# Neural-network predictions for possibly hypothetical materials

| Compound | Space group | System | Theory | Remark | Result |
|---|---|---|---|---|---|
| ErMg(110) (Pm-3m)/La2SiO5(10-1) (P21/c), lattice match 2 | - | - | ML-r2SCAN+rVV10 with HSE06 band edges | this method failed a lab check; 4f levels left out | n-type Schottky barrier 1.4 eV |
| ZrRu2 on Ge(110) | - | - | ML-DFT (r2SCAN) | - | interface energy 0.2 J/m2 |
| FeIn4 | P4/mmm | (101) surface | ML-DFT (r2SCAN) | - | workfunction 4.1 eV |
| Ti4Sn2C3 | P-3m1 | - | ML-DFT-PBEsol | - | predicted VBM–CBM gap 0.0 eV |
| amorphous gallium-germanium-phosphorus-sulfur (66 at.% Ga, 6 at.% Ge, 5 at.% P and 23 at.% S) | - | - | ML-r2SCAN with HSE06's shift | a learned potential made the glass; this method failed a lab check | predicted Tauc gap 1.0 eV |
| K4GeTe3Pd3 | I41/a | Va_Pd center | ML-r2SCAN with HSE06 band edges | further charges may be stable | E(1-/0) - E_VBM 0.6 eV |
| Ga on H-terminated diamond(001) | - | - | ML-r2SCAN with HSE06 band edges | this method failed a lab check | n-type Schottky barrier 4.9 eV |
| amorphous germanium-silicon-tellurium-selenium (27 at.% Ge, 12 at.% Si, 51 at.% Te and 10 at.% Se) | - | - | an ML model of a learned potential | - | volumetric mass density 4.8 g/cm3 |